Machine-learning estimates for real and hypothetical materials:

According to ML-r²SCAN+rVV10, the (010) face of lithium mercury chloride (LiHgCl3) in Pnma has a surface energy of 0.24 J/m2.

At the ML-r²SCAN+rVV10 level, the (110) face of calcium cadmium telluride (CaCdTe2) in Pna21 shows a surface energy of 0.39 J/m2.